# Properties predicted by machine learning for possibly hypothetical materials

compound  space group  system  method  remark  charge-state transition level (0/+1) referenced to the VBM [eV]
aluminum sulfide (Al₂S₃)  Pnma, orthorhombic  Rh-for-Al substitution  ML-HSE06  further charges may be stable  0.5
Nb₂O₁₀Ra₅  Cmc2₁, orthorhombic  Ra-site vacancy  ML-HSE06  further charges may be stable  0.8